A fitted model's guesses for materials that may not exist (not simulated directly):

ML-r2SCAN+SOC run on Nb3SBr7 [P3m1] finished: r2SCAN+SOC band gap = 0.9 eV
ML-r2SCAN+SOC run on HfZn2GeO6 [R3] finished: r2SCAN+SOC band gap = 3.6 eV
ML-r2SCAN+SOC run on P2H4N4 [Cc] finished: r2SCAN+SOC band gap = 4.0 eV
ML-r2SCAN+SOC run on PtSnBr6 [C2/c] finished: r2SCAN+SOC band gap = 1.5 eV
ML-r2SCAN+SOC run on C16H16FN3O4 [P-1] finished: r2SCAN+SOC band gap = 2.8 eV
ML-r2SCAN+SOC run on C5H7BrO2 [P212121] finished: r2SCAN+SOC band gap = 4.4 eV
ML-r2SCAN+SOC run on PoO2 [Pnma] finished: r2SCAN+SOC band gap = 2.2 eV
ML-r2SCAN+SOC run on Ca2Pt3O8 [C2/m] finished: r2SCAN+SOC band gap = 1.6 eV